{"formula": "BaPt2O4", "sg": "P42/mmc, no. 131", "xc": "ML-r2SCAN", "G [GPa]": 32}
{"formula": "Ag2CdGeSe2S2", "sg": "C2, no. 5", "case": "at 300 K", "xc": "ML-r2SCAN", "lattice thermal conductivity without isotope scattering [W m-1 K-1]": 0.5}
{"formula": "SrHPO3·H2O", "sg": "P21/c", "xc": "ML-HSE06", "predicted energy band gap [eV]": 7.7}
{"formula": "SrCdSnSiO6", "sg": "R3, no. 146", "xc": "ML-HSE06", "predicted energy band gap [eV]": 4.0}
{"formula": "film of MoSe2 (0001) on orthorhombic BaTiO3 (100)", "xc": "ML-r²SCAN+rVV10 with HSE06 band edges", "VBO (MoSe2 − BaTiO3) [eV]": 1.8}
{"formula": "NiSO4", "sg": "I41/a, no. 88", "case": "(101) surface", "xc": "ML-r2SCAN", "ionisation energy [eV]": 7.8}
{"formula": "NiSeO3F2", "sg": "P21/c", "xc": "ML-r²SCAN+rVV10", "electron band mass [m₀]": 0.7}
{"formula": "SrHfO3 (001)/Ca (111) interface", "xc": "ML-r²SCAN+rVV10", "remark": "this method failed a lab check", "W_sep [J/m^2]": 1.3}
{"formula": "LaGa4", "sg": "I4/mmm, no. 139", "case": "(101) surface", "xc": "ML-r2SCAN", "work function φ [eV]": 3.2}
{"formula": "TlGaO3", "sg": "C2/c, no. 15", "case": "neutral vacancy on the Tl sublattice, Tl-rich", "xc": "ML-r2SCAN", "formation energy [eV]": 6.4}
{"formula": "Sr3CoTaO7", "sg": "I4mm, no. 107", "xc": "ML-r²SCAN+U and HSE06", "low-frequency dielectric constant": 29}
{"formula": "CsGaO2", "sg": "Pbca, no. 61", "xc": "ML-HSE06", "low-frequency dielectric constant": 11}
{"formula": "Y2O2Te", "sg": "I4/mmm, no. 139", "case": "F-for-O substitution", "xc": "ML-r²SCAN with HSE06 band edges", "remark": "further charges may be stable", "trap level Et − Ev (+1/0) [eV]": 1.6}
{"formula": "Ac3Pt7B2", "sg": "R-3m, no. 166", "xc": "ML-r2SCAN", "compression modulus [GPa]": 150}
{"formula": "amorphous W53Zn47 oxide", "xc": "ML-r2SCAN", "remark": "a learned potential made the glass", "dielectric constant κ (static)": 11}
{"formula": "film of CaF2 (110) on cubic HfO2 (110), coincidence cell 2", "xc": "ML-r²SCAN+rVV10 with HSE06 band edges", "VBO (CaF2 − HfO2) [eV]": -3.2}
{"formula": "Na3Cr3CoO14", "sg": "I41/a, no. 88", "xc": "ML-r²SCAN+U", "electron band mass [m₀]": 16}
{"formula": "Zr-ended CaZrO3 (010)/Pb (111) interface", "xc": "ML-r²SCAN+rVV10", "remark": "this method failed a lab check", "W_sep [J/m^2]": 0.6}
{"formula": "junction between Al0.875Ga0.125As0.625P0.375 and Ge on a (110) Ge substrate", "xc": "ML-HSE06 with spin–orbit coupling", "remark": "this method failed a lab check", "VBO (Al0.875Ga0.125As0.625P0.375 − Ge) [eV]": -1.3}
{"formula": "FeIr/a-ZrO2 interface", "xc": "ML-r2SCAN", "remark": "a learned potential made the glass", "unrelaxed Wad [J/m^2]": 2.2}
{"formula": "PrLuTa6O18", "sg": "P3, no. 143", "xc": "ML-r2SCAN", "low-frequency dielectric constant": 41}
{"formula": "LaAl3C3", "sg": "P63/mmc, no. 194", "case": "Al_La + La_Al antisite pair, charge: 0", "xc": "ML-r2SCAN", "swap energy ΔE_swap for two nearby atoms [eV]": 4.4}
{"formula": "amorphous Nb51Mo49 oxynitride with 20% N", "xc": "ML-r²SCAN+rVV10", "remark": "a learned potential made the glass", "energy of formation ΔEf [eV per atom]": -2.3}
{"formula": "glassy 71SnO2–23PbO–6BaO (mol%)", "xc": "ML-r²SCAN+rVV10", "remark": "a learned potential made the glass", "mass density [g cm⁻³]": 6.8}